# Machine-learning estimates for known or invented materials (not calculations)

Compound & Symmetry & Case & Method & Remark & Result \\
\hline
Sn & I41/amd & dilute Zn solute & ML-r2SCAN & - & ΔH$_{sol}$ (elemental solute reference) 0.35 eV \\
amorphous Mg58Se37Al5 oxynitride with 35% N & - & - & ML-r2SCAN & a learned potential made the glass & ΔE$_{form}$ -1.86 eV per atom \\
Pd$_2$RaS$_4$ & P1, no. 1 & - & ML-HSE06 & - & predicted E$_g$ 1.63 eV \\
CuZn2F6 & Pnnm & - & ML-r2SCAN+U & - & static dielectric constant κ 6.9 \\